Q: What does ML-r²SCAN with HSE06's shift give for 50.4Ta2O5-40TiO2-9.6Sc2O3 glass (mol%) (remark: a learned potential made the glass; this method failed a lab check)?
A: The refractive index at a wavelength of 633 nm is 2.168.

Task: estimate the ML-r²SCAN with HSE06's shift result for 60ZnO-18.8In2O3-15SnO2-6.3Ga2O3 glass (mol%) (remark: a learned potential made the glass; this method failed a lab check).
Answer: refractive index at a wavelength of 633 nm 2.088

Q: What does ML-r²SCAN with HSE06's shift give for amorphous In48Ti40Y12 oxide (remark: a learned potential made the glass; this method failed a lab check)?
A: The refractive index at a wavelength of 633 nm is 2.171.

Task: estimate the ML-r²SCAN with HSE06's shift result for 75.8ZrO2-24.2La2O3 glass (mol%) (remark: a learned potential made the glass; this method failed a lab check).
Answer: refractive index at a wavelength of 633 nm 2.125